WSeF₂ (#58) by ML-r²SCAN+U and HSE06 -> high-frequency dielectric constant ε_∞ 5.31
CaN₂Ge₂As₂ (#166) by ML-r2SCAN -> high-frequency dielectric constant ε_∞ (r2SCAN) 9.6